Estimates for ideal, clean interfaces

{"formula": "cubic MgAg (110)/MAX-phase Ti2AlN (0001)", "xc": "ML-predicted r²SCAN+rVV10", "interface separation energy [J/m^2]": 3.1}
{"formula": "hexagonal Re (0001)/hexagonal Mg (10-11)", "xc": "ML-predicted r²SCAN+rVV10", "interface separation energy [J/m^2]": 2.95}
{"formula": "orthorhombic Ca3AsN (100)/cubic CeO2 (110)", "xc": "ML-predicted r²SCAN+rVV10", "interface separation energy [J/m^2]": 2.01}
{"formula": "hexagonal GaN (10-10)/monoclinic YTaO4 (010)", "xc": "ML-predicted r²SCAN+rVV10", "interface separation energy [J/m^2]": 1.53}
{"formula": "Fddd Sc2S3(001) on I-42d CuGaS2(110)", "xc": "ML-predicted r²SCAN+rVV10", "interface separation energy [J/m^2]": 1.23}
{"formula": "Mo (110)/orthorhombic perovskite-type YAlO3 (100) stack", "xc": "ML-predicted r²SCAN+rVV10", "remark": "this method failed a lab check: a work of adhesion's change between two substrates", "work of interfacial separation per unit area [J/m^2]": 1.86}
{"formula": "Fd-3m Ge(110) on R-3m KHoS2(10-14)", "xc": "ML-predicted r²SCAN+rVV10", "interface separation energy [J/m^2]": 0.57}
{"formula": "P4/mmm MnIr(110) on P-3m1 TiSe2(0001)", "xc": "ML-predicted r²SCAN+rVV10", "interface separation energy [J/m^2]": 1.57}
{"formula": "body-centered tetragonal In (001)/c-BN (110)", "xc": "ML-predicted r²SCAN+rVV10", "remark": "this method failed a lab check: work of separation", "interface separation energy [J/m^2]": 0.41}
{"formula": "tetragonal CuAl2 (211)/tetragonal Ba3In2O6 (001)", "xc": "ML-predicted r²SCAN+rVV10", "remark": "this method failed a lab check: work of separation", "interface separation energy [J/m^2]": 1.85}
{"formula": "rhombohedral B6As (10-11)/cubic CdS (110)", "xc": "ML-predicted r²SCAN+rVV10", "interface separation energy [J/m^2]": 1.7}
{"formula": "cubic YPt3 (110)/hexagonal Zr5Ge3 (10-10)", "xc": "ML-predicted r²SCAN+rVV10", "interface separation energy [J/m^2]": 4.88}
{"formula": "hexagonal ScB2 (11-20)/CsCl-type NdCd (100)", "xc": "ML-predicted r²SCAN+rVV10", "interface separation energy [J/m^2]": 3}
{"formula": "orthorhombic Nb2B3 (010)/hexagonal Zr (10-10)", "xc": "ML-predicted r²SCAN+rVV10", "interface separation energy [J/m^2]": 4.21}
{"formula": "tetragonal Pd4Se (100)/cubic YN (100)", "xc": "ML-predicted r²SCAN+rVV10", "remark": "this method failed a lab check: work of separation", "interface separation energy [J/m^2]": 2.33}
{"formula": "K (110)/C-terminated antiperovskite-type Ti3AlC (111) stack", "xc": "ML-predicted r²SCAN+rVV10", "remark": "this method has passed no lab check, and failed one on pairs that react", "work of interfacial separation per unit area [J/m^2]": 1.27}
{"formula": "P-3m1 BaMg2As2(0001) on P3121 Se(10-10)", "xc": "ML-predicted r²SCAN+rVV10", "interface separation energy [J/m^2]": 0.57}
{"formula": "TaN (11-20) (P-6m2)/cubic ScAl3 (111)", "xc": "ML-predicted r²SCAN+rVV10", "interface separation energy [J/m^2]": 3.44}
{"formula": "orthorhombic ScSi (111)/rhombohedral RbSmO2 (10-14)", "xc": "ML-predicted r²SCAN+rVV10", "remark": "this method failed a lab check: work of separation", "interface separation energy [J/m^2]": 0.92}
{"formula": "fcc Al (100)/hexagonal YGa2 (10-11)", "xc": "ML-predicted r²SCAN+rVV10", "interface separation energy [J/m^2]": 1.96}
{"formula": "cubic LaPb3 (110)/Chevrel-phase Mo3Te4 (10-11)", "xc": "ML-predicted r²SCAN+rVV10", "interface separation energy [J/m^2]": 1.3}
{"formula": "delafossite PtCoO2 (0001)/tetragonal AlInP2 (001) [zincblende (100)]", "xc": "ML-predicted r²SCAN+rVV10", "remark": "this method failed a lab check: work of separation", "interface separation energy [J/m^2]": 3.51}
{"formula": "InSe (0001) (P6_3/mmc)/palmierite-type Ba3P2O8 (0001)", "xc": "ML-predicted r²SCAN+rVV10", "interface separation energy [J/m^2]": 0.23}
{"formula": "anti-ThCr2Si2-type La2BiO2 (101)/orthorhombic Ru2Si (010)", "xc": "ML-predicted r²SCAN+rVV10", "interface separation energy [J/m^2]": 1.98}